- PbZrₓTi₁₋ₓO₃ (x = 0.25)/BaₓPb₁₋ₓTiO₃ (x = 0.5) heterojunction, pseudomorphic on Ba₀.₅Pb₀.₅TiO₃(001): an ML model of a dielectric-dependent hybrid + SOC (remark: this method failed a lab check) E_c(Ba₀.₅Pb₀.₅TiO₃) - E_c(PbZr₀.₂₅Ti₀.₇₅O₃) 0.0 eV
- β-(AlₓGa₁₋ₓ)₂O₃ (x = 0.625)/β-Ga₂O₃ heterojunction, pseudomorphic on β-Al₁.₂₅In₀.₅Ga₀.₂₅O₃(−201): an ML model of a dielectric-dependent hybrid + SOC (remark: this method failed a lab check) E_c(β-Ga₂O₃) - E_c(β-Al₁.₂₅Ga₀.₇₅O₃) -1.0 eV
- β-Ga₂O₃/β-(AlₓIn₁₋ₓ)₂O₃ (x = 0.75) heterojunction, pseudomorphic on β-Al₁.₂₅Ga₀.₇₅O₃(001): an ML model of a dielectric-dependent hybrid + SOC (remark: this method failed a lab check) E_c(β-Al₁.₅In₀.₅O₃) - E_c(β-Ga₂O₃) 0.8 eV
- NaTaₓSb₁₋ₓO₃ (x = 0.5)/BiAlO₃ heterojunction, pseudomorphic on Ca₀.₅Pb₀.₅TiO₃(001): an ML model of a dielectric-dependent hybrid + SOC (remark: this method failed a lab check) E_c(BiAlO₃) - E_c(NaTa₀.₅Sb₀.₅O₃) -1.3 eV
- Ba₀.₅Sr₀.₅Hf₀.₅Sn₀.₅O₃/SrZrO₃ heterojunction, pseudomorphic on K₀.₅Ag₀.₅TaO₃(001): an ML model of a dielectric-dependent hybrid + SOC (remark: this method failed a lab check) E_c(SrZrO₃) - E_c(Ba₀.₅Sr₀.₅Hf₀.₅Sn₀.₅O₃) -0.8 eV
- NaSbO₃/CaZrO₃ heterojunction, pseudomorphic on NaNbO₃(001): an ML model of a dielectric-dependent hybrid + SOC (remark: this method failed a lab check) E_c(CaZrO₃) - E_c(NaSbO₃) 3.2 eV
- β-AlGaO₃/β-Al₀.₂₅In₀.₂₅Ga₁.₅O₃ heterojunction, pseudomorphic on β-AlIn₀.₂₅Ga₀.₇₅O₃(−201): an ML model of a dielectric-dependent hybrid + SOC (remark: this method failed a lab check) E_c(β-Al₀.₂₅In₀.₂₅Ga₁.₅O₃) - E_c(β-AlGaO₃) -0.7 eV
- LaₓBi₁₋ₓYO₃ (x = 0.5)/BiYO₃ heterojunction, pseudomorphic on BaSnO₃(001): an ML model of a dielectric-dependent hybrid + SOC (remark: this method failed a lab check) E_c(BiYO₃) - E_c(La₀.₅Bi₀.₅YO₃) -0.3 eV
- KNbO₃/PbTiO₃ heterojunction, pseudomorphic on PrScO₃(001): an ML model of a dielectric-dependent hybrid + SOC (remark: this method failed a lab check) E_c(PbTiO₃) - E_c(KNbO₃) 0.4 eV
- BaₓSr₁₋ₓZrO₃ (x = 0.5)/LaYO₃ heterojunction, pseudomorphic on KNbO₃(001): an ML model of a dielectric-dependent hybrid + SOC (remark: this method failed a lab check) E_c(LaYO₃) - E_c(Ba₀.₅Sr₀.₅ZrO₃) 1.8 eV
- K0.5Na0.5SbO3/PbSn0.25Ti0.75O3 on Ca0.5Pb0.5SnO3(001): an ML model of a dielectric-dependent hybrid + SOC (remark: this method failed a lab check) E_c(PbSn₀.₂₅Ti₀.₇₅O₃) - E_c(K₀.₅Na₀.₅SbO₃) 1.9 eV
- β-(AlₓIn₁₋ₓ)₂O₃ (x = 0.75)/β-(AlₓGa₁₋ₓ)₂O₃ (x = 0.25) heterojunction, pseudomorphic on β-Al₀.₂₅In₀.₂₅Ga₁.₅O₃(001): an ML model of a dielectric-dependent hybrid + SOC (remark: this method failed a lab check) E_c(β-Al₀.₅Ga₁.₅O₃) - E_c(β-Al₁.₅In₀.₅O₃) -0.5 eV
- β-AlₓIn₁₋ₓGaO₃ (x = 0.75)/β-(AlₓGa₁₋ₓ)₂O₃ (x = 0.75) heterojunction, pseudomorphic on β-Al₀.₇₅Ga₁.₂₅O₃(001): an ML model of a dielectric-dependent hybrid + SOC (remark: this method failed a lab check) E_c(β-Al₁.₅Ga₀.₅O₃) - E_c(β-Al₀.₇₅In₀.₂₅GaO₃) 0.9 eV
- AgSbO₃/KTaO₃ heterojunction, pseudomorphic on BiAl₀.₇₅Ga₀.₂₅O₃(001): an ML model of a dielectric-dependent hybrid + SOC (remark: this method failed a lab check) E_c(KTaO₃) - E_c(AgSbO₃) 1.9 eV
- BiAl0.5Sc0.5O3/strontium hafnate, pseudomorphic on CaZrO3(001): an ML model of a dielectric-dependent hybrid + SOC (remark: this method failed a lab check) E_c(SrHfO₃) - E_c(BiAl₀.₅Sc₀.₅O₃) 2.0 eV
- SrSnO₃/LaₓY₁₋ₓScO₃ (x = 0.5) heterojunction, pseudomorphic on SrTiO₃(001): an ML model of a dielectric-dependent hybrid + SOC (remark: this method failed a lab check) E_c(La₀.₅Y₀.₅ScO₃) - E_c(SrSnO₃) 2.5 eV
- Ca₀.₅Pb₀.₅Zr₀.₅Ge₀.₅O₃/KTaO₃ heterojunction, pseudomorphic on NaTa₀.₂₅Nb₀.₇₅O₃(001): an ML model of a dielectric-dependent hybrid + SOC (remark: this method failed a lab check) E_c(KTaO₃) - E_c(Ca₀.₅Pb₀.₅Zr₀.₅Ge₀.₅O₃) -1.9 eV
- β-AlₓIn₁₋ₓGaO₃ (x = 0.5)/β-(AlₓGa₁₋ₓ)₂O₃ (x = 0.25) heterojunction, pseudomorphic on β-Al₀.₂₅Ga₁.₇₅O₃(001): an ML model of a dielectric-dependent hybrid + SOC (remark: this method failed a lab check) E_c(β-Al₀.₅Ga₁.₅O₃) - E_c(β-Al₀.₅In₀.₅GaO₃) 0.5 eV
- Sr0.5Pb0.5HfO3/BiAl0.25Sc0.75O3, pseudomorphic on KTaO3(001): an ML model of a dielectric-dependent hybrid + SOC (remark: this method failed a lab check) E_c(BiAl₀.₂₅Sc₀.₇₅O₃) - E_c(Sr₀.₅Pb₀.₅HfO₃) -0.4 eV
- β-Al₀.₇₅In₀.₅Ga₀.₇₅O₃/β-Ga₂O₃ heterojunction, pseudomorphic on β-Ga₂O₃(−201): an ML model of a dielectric-dependent hybrid + SOC (remark: this method failed a lab check) E_c(β-Ga₂O₃) - E_c(β-Al₀.₇₅In₀.₅Ga₀.₇₅O₃) -0.2 eV
- PbZrₓSn₁₋ₓO₃ (x = 0.25)/NaNbO₃ heterojunction, pseudomorphic on Ba₀.₅Pb₀.₅SnO₃(001): an ML model of a dielectric-dependent hybrid + SOC (remark: this method failed a lab check) E_c(NaNbO₃) - E_c(PbZr₀.₂₅Sn₀.₇₅O₃) -1.0 eV
- NaTaₓSb₁₋ₓO₃ (x = 0.5)/NaTaO₃ heterojunction, pseudomorphic on SrHf₀.₂₅Ti₀.₇₅O₃(001): an ML model of a dielectric-dependent hybrid + SOC (remark: this method failed a lab check) E_c(NaTaO₃) - E_c(NaTa₀.₅Sb₀.₅O₃) -0.5 eV
- NaSbO₃/KₓNa₁₋ₓSbO₃ (x = 0.5) heterojunction, pseudomorphic on PbHf₀.₇₅Ti₀.₂₅O₃(001): an ML model of a dielectric-dependent hybrid + SOC (remark: this method failed a lab check) E_c(K₀.₅Na₀.₅SbO₃) - E_c(NaSbO₃) -0.7 eV
- β-(AlₓGa₁₋ₓ)₂O₃ (x = 0.375)/β-Al₁.₂₅In₀.₂₅Ga₀.₅O₃ heterojunction, pseudomorphic on β-Al₁.₅Ga₀.₅O₃(001): an ML model of a dielectric-dependent hybrid + SOC (remark: this method failed a lab check) E_c(β-Al₁.₂₅In₀.₂₅Ga₀.₅O₃) - E_c(β-Al₀.₇₅Ga₁.₂₅O₃) -0.1 eV